Formula, Space group, Method, Result
(11-20)-oriented H8 Hf1 Sc3 surface, "R3m, no. 160", ML-RPBE, adsorption energy of atomic hydrogen at the GGA-RPBE level -0.56 eV
(0001)-oriented As2 In1 Li2 surface, "R-3m, no. 166", ML-RPBE, CO adsorption energy (RPBE) -0.20 eV
(1-10)-oriented O6 Sc2 V1 Zn1 surface, "P1, no. 1", an ML model of the study of adsorption in HSE06+D4 (starting from r2SCAN's structures), HSE06-D4 adsorption energy of NH3 -1.21 eV
(110)-oriented Ca1 In4 Mg15 surface, "P4/mmm, no. 123", ML-RPBE, adsorption energy of atomic nitrogen at the GGA-RPBE level -0.58 eV